# Properties predicted by machine learning (not calculations)

At the ML-r2SCAN+rVV10 with HSE06 band edges level, Pm-3m Ni3Si(100) on R-3m SrCN2(01-12) (remark: this method failed a lab check) shows an electron barrier of 1.86 eV.
According to ML-HSE06 + spin-orbit coupling, Si0.125Ge0.875/Si0.3125Ge0.625Ga0.0625 on Si0.6875Ge0.3125(001) (remark: this method failed a lab check) has a hole barrier from the first layer into the second of 0.20 eV.